Learned estimates of DFT results for known or invented materials

We ran ML-r2SCAN+rVV10 on BL VGeTe3 (remark: this method failed a lab check) and found that its work of adhesion is 0.299 J/m^2. When rhombohedral ScTa2N2 [R-3m, rhombohedral] is calculated with ML-r²SCAN, the shear modulus of elasticity is 141 GPa.